a Si channel with an a-Nb0.7Zr0.3O2.01N0.22 dielectric was studied in ML-r2SCAN with hybrid band edges (remark: a learned potential made the glass; this method failed a lab check), where its electron barrier height equals 0.14 eV.
Within ML-r²SCAN, Ba3Y6Se2S13 (#2) is found to have a conduction-band effective mass of 0.74 m0.
Within ML-r²SCAN, TaTi5AlW6Au (#187) is found to have a plasma frequency of 3.13 eV.
Within ML-r²SCAN, amorphous Mg65Si26Al9 oxide (remark: a learned potential made the glass) is found to have a formation energy of -2.92 eV per atom.
WMn3Pd12 (#115) was studied in ML-r²SCAN, where its estimated band gap Eg equals 0.00 eV.
amorphous cobalt-tantalum-phosphorus (86 at.% Co, 8 at.% Ta and 6 at.% P) was studied in ML-r²SCAN (remark: a learned potential made the glass), where its density ρ equals 9.77 g/cm³.
Li10Te3PbBrF5 (#2) was studied in ML-r2SCAN+rVV10, where its ΔEf equals -2.09 eV per atom.
Within ML-r2SCAN+rVV10 with HSE06 band edges, a Li(110) coating on scheelite-type HfGeO4(112) is found to have an n-type SBH of 1.82 eV.
Within ML-r2SCAN+rVV10, non-crystalline Hf19.9Ti8.6Sc5.8O65.7 (remark: a learned potential made the glass) is found to have a formation energy of -3.65 eV per atom.
In0.1875Al0.8125Sb/In0.5Ga0.5As0.3125Sb0.6875 on InAs(001) was studied in ML-HSE06 + SOC (remark: this method failed a lab check), where its valence band offset ΔEv (positive if lower in the second layer) equals -0.20 eV.
Within ML-r²SCAN, La2MnSi3 (#191) is found to have a bulk resistivity at room temperature of 78 μΩ cm.
Within ML-r²SCAN, a (001)-oriented BiAuRh surface (#62) is found to have a work function Φ of 4.31 eV.
WN(0001) on HfGeO4(103) was studied in ML-r2SCAN+rVV10 with HSE06 band edges (remark: this method failed a lab check), where its n-type SBH equals 2.24 eV.
Within ML-r2SCAN with HSE06 band edges, substitutional Cl on the O site in lanthanum arsenate (#15) (remark: further charges may be stable) is found to have an E(+/0) - E_VBM of 3.40 eV.
Pbca PdS2(001) on Cmcm MgTi2O5(001) was studied in ML-r2SCAN+rVV10 with HSE06 band edges, where its valence band offset ΔEv (positive if lower in the substrate) equals 1.43 eV.
Within ML-r2SCAN+rVV10, C7H6Cl2OS (#19) is found to have a mh of 8.5 m0.
the In0.3125Ga0.6875As0.375Sb0.625/GaSb0.8125As0.1875 heterojunction on a (001) Al0.125Ga0.875P substrate was studied in ML-HSE06 + SOC (remark: this method failed a lab check), where its conduction band offset ΔEc (positive if lower in the first layer) equals 0.17 eV.
amorphous Mg43Al40Zr17 oxide was studied in ML-r2SCAN+rVV10 (remark: a learned potential made the glass), where its elastic modulus equals 135 GPa.
Cu3GeNb3O11 (#167) was studied in ML-r2SCAN+U, where its G-modulus equals 53 GPa.
amorphous La43Te36Ta21 oxide was studied in ML-r2SCAN+rVV10 (remark: a learned potential made the glass), where its density ρ equals 6.28 g/cm³.
Within ML-r2SCAN+rVV10 with HSE06 band edges, TaB2(10-11) on BiOF(001) (remark: this method failed a lab check) is found to have an n-type SBH of 0.44 eV.
Within ML-r2SCAN+rVV10, two-layer GeAs2 (remark: this method failed a lab check) is found to have a work of separation of 0.319 J/m².
a (100)-oriented Pb2AuBS4 surface (#82) was studied in ML-r²SCAN, where its ionization energy equals 5.14 eV.
a (001)-oriented HfRh2SnSb2 surface (#115) was studied in ML-RPBE, where its E_ads(O) from RPBE equals -0.14 eV.